{"formula": "hexagonal TaW₂", "sg": "P6₂22", "case": "V_{W} migration, path: the easiest", "xc": "ML-r2SCAN on a learned potential's paths", "migration barrier E_m [eV]": 2.23}
{"formula": "monoclinic Ca₂Mn(PO₄)₂", "sg": "P2₁/c", "case": "V_{Ca} migration, ion charge: 2, path: the easiest", "xc": "ML-HSE06 on a learned potential's paths", "migration barrier E_m [eV]": 1.60}
{"formula": "cubic GeZn₇Se₈", "sg": "F4̄3m", "case": "V_{Zn} migration, ion charge: 2, path: the easiest", "xc": "ML-r2SCAN on a learned potential's paths", "migration barrier E_m [eV]": 1.16}
{"formula": "SrO", "sg": "Fm-3m", "case": "Sr migration by the vacancy mechanism, charge: 2, path: the easiest", "xc": "ML-r2SCAN on a learned potential's paths", "migration barrier E_m [eV]": 1.79}
{"formula": "Sc5Co2Ag", "sg": "I4/mcm", "case": "Sc migration by the vacancy mechanism, path: the easiest", "xc": "ML-r2SCAN on a learned potential's paths", "migration barrier E_m [eV]": 0.49}
{"formula": "cubic bismuth trifluoride (BiF₃)", "sg": "F23", "case": "fluorine interstitial migration, ion charge: -1, path: the easiest", "xc": "ML-r2SCAN on a learned potential's paths", "migration barrier E_m [eV]": 0.32}
{"formula": "monoclinic Al₅Te₆", "sg": "C2/m", "case": "V_{Te} migration, path: the easiest", "xc": "ML-r2SCAN+rVV10 on a learned potential's paths", "migration barrier E_m [eV]": 1.34}
{"formula": "tetragonal MnTiGeO₆", "sg": "P4₂nm", "case": "V_{O} migration, ion charge: -2, path: the easiest", "xc": "ML-HSE06 on a learned potential's paths", "migration barrier E_m [eV]": 1.22}
{"formula": "tetragonal strontium orthotitanate (Sr₂TiO₄)", "sg": "P4₁22", "case": "strontium interstitial migration, ion charge: 2, path: the easiest", "xc": "ML-HSE06 on a learned potential's paths", "migration barrier E_m [eV]": 0.26}
{"formula": "rhombohedral ScGaO₃", "sg": "R3̄c", "case": "V_{Sc} migration, ion charge: 3, path: the easiest", "xc": "ML-r2SCAN on a learned potential's paths", "migration barrier E_m [eV]": 2.40}
{"formula": "Dy2O3", "sg": "Ia-3", "case": "Dy migration by the vacancy mechanism, charge: 3, path: the easiest", "xc": "ML-HSE06 on a learned potential's paths", "migration barrier E_m [eV]": 2.52}
{"formula": "hexagonal perovskite Ba₅Nb₄O₁₅", "case": "V_{O} migration, ion charge: -2, path: the easiest", "xc": "ML-r2SCAN on a learned potential's paths", "migration barrier E_m [eV]": 1.07}
{"formula": "monoclinic AlCuGe₃TeSe₄", "sg": "P2₁/m", "case": "tellurium interstitial migration, ion charge: 2, path: the easiest", "xc": "ML-r2SCAN+rVV10 on a learned potential's paths", "migration barrier E_m [eV]": 0.41}
{"formula": "hexagonal barium cobaltite (BaCoO₃)", "sg": "P6₃/mmc", "case": "V_{O} migration, ion charge: -2, path: the easiest", "xc": "ML-r2SCAN+U on a learned potential's paths", "migration barrier E_m [eV]": 1.30}
{"formula": "monoclinic Ba₂Mn(BO₃)₂", "sg": "C2/m", "case": "V_{O} migration, ion charge: -2, path: the easiest", "xc": "ML-r2SCAN on a learned potential's paths", "migration barrier E_m [eV]": 0.68}
{"formula": "rhombohedral LaYGa₂O₆", "sg": "R3", "case": "V_{O} migration, ion charge: -2, path: the easiest", "xc": "ML-r2SCAN on a learned potential's paths", "migration barrier E_m [eV]": 0.49}
{"formula": "NiPd", "sg": "P4/mmm", "case": "Ni migration by the interstitial mechanism, path: the easiest", "xc": "ML-r2SCAN on a learned potential's paths", "migration barrier E_m [eV]": 0.24}
{"formula": "rhombohedral BeHfO₃", "sg": "R3c", "case": "beryllium interstitial migration, ion charge: 2, path: the easiest", "xc": "ML-HSE06 on a learned potential's paths", "migration barrier E_m [eV]": 1.26}
{"formula": "orthorhombic Pt₈Hg", "sg": "Cmmm", "case": "V_{Pt} migration, path: the easiest", "xc": "ML-r2SCAN on a learned potential's paths", "migration barrier E_m [eV]": 1.26}
{"formula": "trigonal Ca₃ZrO₆", "sg": "P3₁21", "case": "V_{Ca} migration, ion charge: 2, path: the easiest", "xc": "ML-r2SCAN on a learned potential's paths", "migration barrier E_m [eV]": 1.10}
{"formula": "hexagonal TaZn₂Pt₃", "sg": "P6₃/mmc", "case": "V_{Zn} migration, path: the easiest", "xc": "ML-r2SCAN on a learned potential's paths", "migration barrier E_m [eV]": 0.90}
{"formula": "orthorhombic Ac₂HPO₂", "sg": "Pbcm", "case": "actinium interstitial migration, ion charge: 3, path: the easiest", "xc": "ML-r2SCAN on a learned potential's paths", "migration barrier E_m [eV]": 1.32}
{"formula": "tetragonal YSc₃Pd₄", "sg": "P4/mmm", "case": "scandium interstitial migration, path: the easiest", "xc": "ML-r2SCAN on a learned potential's paths", "migration barrier E_m [eV]": 0.61}
{"formula": "tetragonal SrSiP₂", "sg": "I4̄2d", "case": "strontium interstitial migration, ion charge: 2, path: the easiest", "xc": "ML-r2SCAN on a learned potential's paths", "migration barrier E_m [eV]": 0.40}
{"formula": "orthorhombic lead bromide (PbBr₂)", "sg": "Pnma", "case": "V_{Br} migration, ion charge: -1, path: the easiest", "xc": "ML-r2SCAN+rVV10 on a learned potential's paths", "migration barrier E_m [eV]": 0.37}
{"formula": "tetragonal Ba₈HfTi₇O₂₄", "sg": "I4mm", "case": "V_{O} migration, ion charge: -2, path: the easiest", "xc": "ML-r2SCAN on a learned potential's paths", "migration barrier E_m [eV]": 0.70}
{"formula": "orthorhombic Ba₂ZrSe₂S₂", "sg": "Pbam", "case": "V_{Ba} migration, ion charge: 3, path: the easiest", "xc": "ML-r2SCAN+rVV10 on a learned potential's paths", "migration barrier E_m [eV]": 0.85}
{"formula": "tetragonal MgGa₂IrN₄", "sg": "I4̄2m", "case": "magnesium interstitial migration, ion charge: 2, path: the easiest", "xc": "ML-HSE06 on a learned potential's paths", "migration barrier E_m [eV]": 1.20}
{"formula": "orthorhombic Mn₂Fe", "sg": "Cmcm", "case": "manganese interstitial migration, path: the easiest", "xc": "ML-r2SCAN on a learned potential's paths", "migration barrier E_m [eV]": 0.54}
{"formula": "monoclinic TlCo₃O₆", "sg": "C2/m", "case": "thallium interstitial migration, ion charge: 1, path: the easiest", "xc": "ML-HSE06 on a learned potential's paths", "migration barrier E_m [eV]": 0.76}
{"formula": "triclinic Cr₃TiO₆", "sg": "P1", "case": "V_{Cr} migration, ion charge: 2, path: the easiest", "xc": "ML-r2SCAN on a learned potential's paths", "migration barrier E_m [eV]": 2.28}
{"formula": "Lu6Sc4O15", "sg": "P1", "case": "Lu migration by the vacancy mechanism, charge: 3, path: the easiest", "xc": "ML-HSE06 on a learned potential's paths", "migration barrier E_m [eV]": 2.30}